# Properties predicted by machine learning for materials that may not exist (not first-principles results)

When ordered Sr₁.₅Ca₁.₅Ta₂Te₄ in Cmmm, no. 65 is calculated with ML-vdW-DF3-opt2, the estimated band gap is 0.0 eV.
We ran ML-r²SCAN on Co-doped Mo at 400 K and found that its free energy of segregation to grain boundaries is -1.1 eV.
When barium copper magnesium oxide (BaCuMg₁₄O₁₆) in Pmmm, no. 47 (at a temperature of 300 K) is calculated with ML-r²SCAN, the isotopically pure lattice thermal conductivity is 7 W/(m K).
We ran an ML model of a calculation of effective masses (r²SCAN on HSE06's structure, without spin-orbit coupling) on TaCO4 in I41/a and found that its mean hole mass is 2.6 mₑ.
When LaC2 on H-terminated diamond(001) is calculated with ML-r²SCAN with HSE06 band edges (remark: this method failed a lab check), the electron barrier is 3.6 eV.
When NOF3 in C2 is calculated with ML-r²SCAN+rVV10, the bulk modulus is 9 GPa.
We ran ML-r²SCAN+rVV10 with HSE06 band edges on P21/c Ag2SiS3(001) on Ia-3 Sc2O3(100) and found that its valence offset (film less substrate) is 1.8 eV.
When Ba₆N₃H₂I in P-3m1, no. 164 is calculated with ML-r²SCAN, the electronic permittivity is 5.7.
When a neutral S vacancy in TlCuMoSe₂S₂ in C2, no. 5 (S-rich chemical potentials) is calculated with ML-r²SCAN+rVV10, the defect formation energy is 2.6 eV.
We ran ML-r²SCAN on KSbSe₂ in F-43m, no. 216 and found that its static permittivity is 30.
We ran ML-r²SCAN+rVV10 on copper tin telluride (Cu₂SnTe₄) in I-42m, no. 121 and found that its energy of formation is -0.1 eV/atom.
We ran ML-r²SCAN on K₂PdBrF₃ in Amm2, no. 38 and found that its mean electron mass is 1.4 m_e.
We ran ML-r²SCAN on SrMnZn6 in P4/mmm and found that its plasma frequency is 4.5 eV.
When calcium cobalt nickel phosphide (CaCoNiP₂) in I-4m2, no. 119 is calculated with ML-r²SCAN, the energy of formation is -0.9 eV/atom.
When Cd5Al2Sb6 in Pbam is calculated with ML-HSE06, the estimated band gap is 0.5 eV.
When barium magnesium aluminum oxide (BaMgAl₄O₈) in Imm2, no. 44 (at a temperature of 300 K) is calculated with ML-r²SCAN, the isotopically pure lattice thermal conductivity is 5 W/(m K).
We ran an ML model of a dielectric-dependent hybrid+SOC on KTa0.75Nb0.25O3/K0.5Na0.5TaO3 on KTaO3(001) (remark: this method failed a lab check) and found that its hole barrier from the first layer into the second is 0.0 eV.
We ran ML-r²SCAN on Zr2Sn4RhAu in P4 and found that its plasma frequency is 3.5 eV.
We ran ML-r²SCAN on NbIr on ZnSe(110) and found that its interface energy is 1.1 J/m².
When an In₀.₂₅Ga₀.₇₅As₀.₂₅Sb₀.₇₅/In₀.₈₁₂₅Al₀.₁₈₇₅As₀.₈₁₂₅Sb₀.₁₈₇₅ heterostructure (substrate: GaSb(001)) is calculated with ML-HSE06+SOC (remark: this method failed a lab check), the hole barrier from the first layer into the second is 0.4 eV.
When amorphous GeSrON (25.6 at.% Ge, 16.4 at.% Sr, 38.9 at.% O and 19.1 at.% N) is calculated with ML-HSE06 (remark: a learned potential made the glass), the estimated gap with tail states is 3.5 eV.
We ran ML-r²SCAN, quasi-harmonic to first order on Ti3PdC2 in Pc and found that its mean linear thermal expansion at 300 K by r2SCAN is 7 10⁻⁶/K.
We ran ML-PBEsol on a (001)-oriented surface of calcium gold aluminum silicide (Ca₂Au₃Al₄Si) in P-4m2, no. 115 and found that its surface energy is 1.2 J/m2.
We ran ML-r²SCAN+U on a (011)-oriented surface of cobalt chromium oxide (CoCrO₄) in Pnma, no. 62 (from the bulk band edges) and found that its ionization energy is 7.9 eV.
When F on O's site in Bi3SbO7 in P-1 (in the growth that favours it most) is calculated with ML-r²SCAN with HSE06 band edges (remark: further charges may be stable), the formation energy with Fermi level in mid gap is 0.0 eV.
We ran ML-r²SCAN+rVV10 on Ag₂CdSnTe₃S in P-1, no. 2 and found that its shear modulus is 12 GPa.
When strontium chromium oxide (Sr₃Cr₂O₇) in I4/mmm, no. 139 is calculated with ML-r²SCAN, the bulk modulus is 153 GPa.
We ran ML-r²SCAN on a (121)-oriented surface of Cu₃PSe₄ in Ibam, no. 72 and found that its ionization energy is 5.1 eV.
When Ca2GaSbSe5 in Cmc21 is calculated with ML-r²SCAN+rVV10, the estimated band gap is 1.1 eV.
When a film of hexagonal Sc₅Si₃(0001) on orthorhombic Ca₃SiO(100) is calculated with ML-r²SCAN+rVV10 with HSE06 band edges (remark: this method failed a lab check), the electron barrier is 0.6 eV.
When orthorhombic strontium bismuth tantalate (110) on a hexagonal tungsten diselenide (0001) substrate is calculated with ML-r²SCAN+rVV10 (remark: this method failed a lab check), the work of separation is 0.3 J/m².
When cubic strontium titanate (110) on a monoclinic cobalt monogermanide (100) substrate is calculated with ML-r²SCAN+rVV10 (remark: this method failed a lab check), the work of separation is 1.2 J/m².